{"compound": "Ti5Al2V4Fe12Pd3", "space_group": "P2/m", "system": "(011) surface plane", "method": "ML-RPBE", "E_ads(C) from RPBE [eV]": 0.95}
{"compound": "amorphous Hf54S46 oxide", "method": "ML-r2SCAN", "remark": "a learned potential made the glass", "static k value": 9.5}
{"compound": "MgZnTe2", "space_group": "Cm", "method": "ML-HSE06+D3", "estimated band gap [eV]": 2.67}
{"compound": "a-Ba33.3Na28.4O19.9N18.4", "method": "ML-r2SCAN", "remark": "a learned potential made the glass", "static k value": 17.5}
{"compound": "MnPS3 (001)/AlAs (110) interface", "method": "ML-r²SCAN+rVV10", "remark": "this method failed a lab check", "work of separation per unit area [J/m2]": 0.22}
{"compound": "Bi3FeO6", "space_group": "Cmc2_1", "system": "(100) surface plane", "method": "ML-RPBE", "E_ads(S) from RPBE [eV]": 0.70}
{"compound": "amorphous gallium-silicon-selenium-sulfur (5 at.% Ga, 5 at.% Si, 27 at.% Se and 63 at.% S)", "method": "ML-HSE06", "remark": "a learned potential made the glass", "estimated gap without tail states [eV]": 2.60}
{"compound": "Ba4Na2O7", "space_group": "Cc", "system": "(110) surface plane", "method": "ML-r2SCAN", "surface energy per unit area [J/m2]": 0.61}
{"compound": "Ti2BPt", "space_group": "Pmm2", "system": "(112) surface plane", "method": "ML-PBEsol", "E_vac − EF [eV]": 4.15}
{"compound": "CoSi2 on ZnO(10-10)", "method": "ML-r2SCAN", "γ_int [J/m2]": 0.44}
{"compound": "Bi", "space_group": "R-3m", "system": "molybdenum dissolved at low concentration", "method": "ML-r²SCAN+rVV10", "solution enthalpy referenced to the pure solute element [eV]": 3.15}
{"compound": "C", "space_group": "P6_3/mmc", "system": "silver dissolved at low concentration", "method": "ML-r²SCAN+rVV10", "solution enthalpy referenced to the pure solute element [eV]": 7.61}